Machine-learning estimates, not calculations

At the ML-r²SCAN+rVV10 level, NbN (100) (Fm3̄m) on top of NaYS₂ (101̄4) (R3̄m) (remark: this method failed a lab check: work of separation) shows a work per unit area to separate the interface into two free surfaces of 0.8 J/m².

At the ML-r²SCAN+rVV10 level, YGa₂ (0001) (P6/mmm) on top of Bi₂Te₂Se (0001) (R3̄m) (remark: this method failed a lab check: work of separation) shows a work per unit area to separate the interface into two free surfaces of 2 J/m².

At the ML-r²SCAN+rVV10 level, TmTl (111) (Pm3̄m) on top of ZrTe₂ (0001) (P3̄m1) shows a work per unit area to separate the interface into two free surfaces of 1.3 J/m².

At the ML-r²SCAN+rVV10 level, Pd₃Te₂ (010) (Cmcm) on top of SnF₄ (001) (I4/mmm) (remark: this method failed a lab check: work of separation) shows a work per unit area to separate the interface into two free surfaces of 0.5 J/m².